Machine-learned estimates follow: all values approximate what the named method would give, and none is a calculation or measurement. Some random noise has been added.

Result for an empty O lattice site and one N atom in an interstitial position on neighbouring sites in SrTiO3 (I4/mcm), ML-predicted HSE06 level, binding energy (energy released when two neutral defects form a neutral pair): 5.3 eV.
Applied to NiAl(110) bonded to NiSi(111) (MnP structure) with 7.0e14 atoms/cm² of F in between (remark: not checked against measurements), ML-predicted r2SCAN gives the separation energy per unit area (after relaxation, impurity kept on the side that minimizes the energy) as 0.9 J/m².
Within the ML-predicted r2SCAN+rVV10 approximation, the relaxed separation work (lower of the values for leaving the impurity on the film or on the substrate) for Au(001) on In2O3(110) (bixbyite structure) with O at 13.8 atoms per nm² between them (remark: this method failed a lab check: a work of adhesion's change between two substrates) takes the value about 0.7 J/m2.
For the Al3Sc(111)/rock salt-type ZrC(001) interface after the addition of B at a coverage of 2/3 ML (remark: this method has passed no lab check, and failed one on pairs that react), ML-predicted r2SCAN+rVV10 gives the work of separation (relaxed separated slabs minus the joined interface, per unit area, with the impurity on its preferred side) as 2.7 J/m².
Property: pair binding energy (energy of the isolated neutral defects minus that of the neutral pair); system: a pair of adjacent defects in Ge (Fd-3m) comprising Mg occupying one Ge site and substitutional Sr; ML-predicted HSE06 value: 2.1 eV.
Based on ML-predicted r2SCAN+rVV10, the work of adhesion (energy per area to part the interface into relaxed surfaces, leaving the impurity where the energy is lower) for Sn(100) on ReB2(11-20) (rhenium diboride structure) with 12.5 atoms of Si per square nanometre trapped beneath the film (remark: this method has passed no lab check, and failed one on pairs that react) is estimated at 1.13 J/m².
Turning to Ge containing Ba at a site normally held by Ge and the Au-on-Ge substitution as nearest neighbours, the ML-predicted HSE06 neutral-state binding energy amounts to 1.5 eV.
For orthorhombic Si2N2O with the V_N defect sitting right next to Pd substituting for Si, we find the ML-predicted HSE06 association energy (energy released on pairing, with all species neutral) to be about 4.9 eV.
